Task: estimate the ML-r2SCAN+rVV10 with HSE06 band edges result for Sr3GeO (010) (Pnma) with a RuP2 (010) (Pnnm) overlayer.
Answer: VBO (RuP2 relative to Sr3GeO) -1.07 eV

Q: What does ML-r2SCAN+rVV10 with HSE06 band edges give for Cmc21 Ca3Ti2O7(100) on Pmn21 AgCd2GaS4(100)?
A: The VBO (Ca3Ti2O7 relative to AgCd2GaS4) is -1.22 eV.

Task: estimate the ML-r2SCAN+rVV10 with HSE06 band edges result for CuGaO2 (01-12) (R-3m) with a CdS (110) (F-43m) overlayer.
Answer: VBO (CdS relative to CuGaO2) -0.58 eV

Task: estimate the ML-r2SCAN+rVV10 with HSE06 band edges result for InP (100) (F-43m) with a PbSe (110) (Fm-3m) overlayer, coincidence cell 2.
Answer: VBO (PbSe relative to InP) 0.42 eV

Task: estimate the ML-r2SCAN+rVV10 with HSE06 band edges result for Fm-3m MnSe(100) on Pna21 CdP2(100).
Answer: VBO (MnSe relative to CdP2) 0.26 eV

Task: estimate the ML-r2SCAN+rVV10 with HSE06 band edges result for TiO2 (101) (P4_2/nmc) with a TiO2 (110) (P4_2/mnm) overlayer.
Answer: VBO (film relative to the substrate) 0.34 eV

Task: estimate the ML-r2SCAN+rVV10 with HSE06 band edges result for SiO2 (10-11) (P3_221) with a Zn3Mo2O9 (001) (P2_1/m) overlayer, coincidence cell 2.
Answer: VBO (Zn3Mo2O9 relative to SiO2) 1.25 eV

Q: What does ML-r2SCAN+rVV10 with HSE06 band edges give for Pb2OClF (001) (Cmme) with an AgGaS2 (101) (I-42d) overlayer?
A: The VBO (AgGaS2 relative to Pb2OClF) is 1.23 eV.

Q: What does ML-r2SCAN+rVV10 with HSE06 band edges give for I4/mmm Ba2HfS4(110) on Fm-3m SnTe(100), fit 2?
A: The VBO (Ba2HfS4 relative to SnTe) is -2.00 eV.

Task: estimate the ML-r2SCAN+rVV10 with HSE06 band edges result for Bi2SiO5 (110) (Cmc2_1) with a Si (110) (Fd-3m) overlayer, coincidence cell 2.
Answer: VBO (Si relative to Bi2SiO5) 2.31 eV

Task: estimate the ML-r2SCAN+rVV10 with HSE06 band edges result for CuGaS2 (110) (I-42d) with a Rb2Se (111) (Fm-3m) overlayer.
Answer: VBO (Rb2Se relative to CuGaS2) 1.31 eV

Q: What does ML-r2SCAN+rVV10 with HSE06 band edges give for CuAlTe2 (001) (I-42d) with a GaAs (110) (F-43m) overlayer?
A: The VBO (GaAs relative to CuAlTe2) is 0.19 eV.